These calculated values have been blurred a little, so none is exact

approximate r²SCAN predicts that diffusion of interstitial argon in θ-aluminum(III) oxide [C2/m] (charge state 0) has a migration barrier (along [0 1 0]) of 0.57 eV.